* BaHCl(001) [P4/nmm] with a KBr(100) [Fm-3m] overlayer: ML-r2SCAN+rVV10 with HSE06 band edges valence band discontinuity ΔEv (positive if higher in KBr) -0.96 eV
* LiCl(100) [Fm-3m] with a MgTe(10-10) [P6_3mc] overlayer: ML-r2SCAN+rVV10 with HSE06 band edges valence band discontinuity ΔEv (positive if higher in MgTe) 2.87 eV
* R3m BaTiO3(11-20) on Fm-3m Ar(110): ML-r2SCAN+rVV10 with HSE06 band edges valence band discontinuity ΔEv (positive if higher in BaTiO3) 4.15 eV
* BiO2(100) [C2/c] with a BaF2(110) [Fm-3m] overlayer: ML-r2SCAN+rVV10 with HSE06 band edges valence band discontinuity ΔEv (positive if higher in BaF2) -2.30 eV
* P63/mmc Sc2O2S(0001) on Pnnm InS(010): ML-r2SCAN+rVV10 with HSE06 band edges valence band discontinuity ΔEv (positive if higher in Sc2O2S) -0.39 eV
* I-42d AgAlS2(101) on F-43m AlAs(110): ML-r2SCAN+rVV10 with HSE06 band edges valence band discontinuity ΔEv (positive if higher in AgAlS2) -0.87 eV
* Pb2O3(100) [P2_1/c] with a MgBr2(0001) [P-3m1] overlayer: ML-r2SCAN+rVV10 with HSE06 band edges valence band discontinuity ΔEv (positive if higher in MgBr2) -1.93 eV
* P-3m1 CaO2H2(0001) on P-3m1 Li2ZrP2(0001): ML-r2SCAN+rVV10 with HSE06 band edges valence band discontinuity ΔEv (positive if higher in CaO2H2) -4.05 eV
* Bi2SiO5(110) [Cmc2_1] with a KErS2(0001) [R-3m] overlayer: ML-r2SCAN+rVV10 with HSE06 band edges (remark: 4f levels left out) valence band discontinuity ΔEv (positive if higher in KErS2) 1.36 eV
* Bi2MgO6(110) [P4_2/mnm] with an AlInP2(100) [P-4m2] [zincblende (110)] overlayer: ML-r2SCAN+rVV10 with HSE06 band edges valence band discontinuity ΔEv (positive if higher in AlInP2) 1.29 eV
* Si2N2O(110) [Cmc2_1] with a Ba3SiO5(112) [I4/mcm] overlayer: ML-r2SCAN+rVV10 with HSE06 band edges valence band discontinuity ΔEv (positive if higher in Ba3SiO5) 1.73 eV
* P4/nmm BiOI(001) on Pm-3m SrTiO3(110): ML-r2SCAN+rVV10 with HSE06 band edges valence band discontinuity ΔEv (positive if higher in BiOI) 0.07 eV
* R-3m Bi2Te2S(0001) on Fd-3m Si(100): ML-r2SCAN+rVV10 with HSE06 band edges valence band discontinuity ΔEv (positive if higher in Bi2Te2S) -0.22 eV
* I23 Bi12SiO20(110) on F-43m LiAlSi(110): ML-r2SCAN+rVV10 with HSE06 band edges valence band discontinuity ΔEv (positive if higher in Bi12SiO20) -2.46 eV
* Bi2Te2S(0001) [R-3m] with a BaSiO3(001) [P2_12_12_1] overlayer: ML-r2SCAN+rVV10 with HSE06 band edges valence band discontinuity ΔEv (positive if higher in BaSiO3) -1.39 eV
* SrHfO3(001) [Pnma] with a Bi12GeO20(100) [I23] overlayer: ML-r2SCAN+rVV10 with HSE06 band edges valence band discontinuity ΔEv (positive if higher in Bi12GeO20) 0.44 eV